Surrogate-model predictions

Task: estimate the ML-hybrid DFT (HSE06) result for Hf on Al's site next to P on O's site in theta-Al2O3 (space group C2/m).
Answer: binding energy (positive if they attract) (Hf_Al(0) + P_O(-1) → Hf_Al–P_O(-1)) 0.58 eV

Task: estimate the ML-predicted hybrid DFT (HSE06) result for Sn_Ga-Hf_Ga in gallium nitride.
Answer: binding energy (positive if they attract) (Hf_Ga(+1) + Sn_Ga(+1) → Hf_Ga–Sn_Ga(+2)) -0.45 eV

Task: estimate the estimated hybrid DFT (HSE06) result for a complex of vanadium at an interstitial site and P at the C position in 4H-silicon carbide.
Answer: binding energy (positive if they attract) (Fermi level at the conduction band's bottom) 0.8 eV

Task: estimate the ML-predicted hybrid DFT (HSE06) result for Y_Zn-Si_O in zinc oxide.
Answer: binding energy (positive if they attract) (Si_O(+4) + Y_Zn(+1) → Si_O–Y_Zn(+5)) -1.21 eV

Task: estimate the ML-estimated hybrid DFT (HSE06) result for Sr_Si-Cd_Si in low quartz (silica).
Answer: binding energy (positive if they attract) (between neutral defects) 2.95 eV

Task: estimate the ML-predicted hybrid DFT (HSE06) result for O_N-Fe_Si in sinoite (disilicon dinitride oxide).
Answer: binding energy (positive if they attract) (Fe_Si(-1) + O_N(0) → Fe_Si–O_N(-1)) 2.78 eV

Task: estimate the surrogate hybrid DFT (HSE06) result for W_Mo-Ti_Mo in 2H-molybdenum disulfide.
Answer: binding energy (positive if they attract) (Ti_Mo(-2) + W_Mo(0) → Ti_Mo–W_Mo(-2)) -0.15 eV

Q: What does surrogate hybrid DFT (HSE06) give for C_O-C_La in hexagonal lanthanum oxide (space group P-3m1)?
A: The binding energy (positive if they attract) (C_La(+1) + C_O(+4) → C_La–C_O(+5)) is 2.81 eV.